Estimates, from a fitted model

For each compound: ML-estimated isotropic shear modulus [GPa]; ML-estimated volume per atom [Å³]
GeGa5 25.6 19.23
Sn4Zn7Eu 30.9 20.8
TmCsO2 46.9 18.00
NaScSi1.8Ge0.2O6 63 11.56
Ni2ZnHfSb2 52 18.18
RuCrSi (#62) 113 12.86
Ho4Ti(TeS)4 25.3 26.2
Al0.23C0.02Ga0.75N (P63mc) 114 11.21
V1.97Sc0.03Al20.2 45.5 16.62
Cs0.95K0.05CoO2 21.7 18.43
Ni0.222Zn0.518Mn0.18Mg0.08Al1.99O4 (Fd-3m) 100 9.54
SeS3 6.9 25.5
CSSn2 25.5 20.4
AlNb 82 16.76
Ni2VTiO2 83 10.58
Cr2SiN (#194) 122 10.56
Rb0.9K0.1I 5.2 48.9
Ni2MoZnAs2 61 14.00
Ti6AlSiN4 127 11.58
Nd4Cd4TeO13 53 14.20
ZnV7 52 13.96
FeVZr 48.2 15.72
MgP2 24.9 22.4
Al0.8Co6.32W0.748Pd0.132 93 11.63